# A fitted model's guesses for real and hypothetical materials

ML-r²SCAN gives MoSi2 on AlGaAs2(001) an interfacial energy of 2.03 J/m².